Within ML-r²SCAN, La3Y7Cu4Pd9Au14 (space group No. 187) is found to have an interband imaginary permittivity ε″ at 2 eV of 13.0. Within ML-r²SCAN, LiTi4Fe4Ag3 (space group No. 10) is found to have an interband imaginary permittivity ε″ at 2 eV of 21.8. Within ML-r²SCAN, Sc3Pd (space group No. 62) is found to have an interband imaginary permittivity ε″ at 2 eV of 17.2. Within ML-r²SCAN, Zr3PdGa2 (space group No. 6) is found to have an interband imaginary permittivity ε″ at 2 eV of 16.0.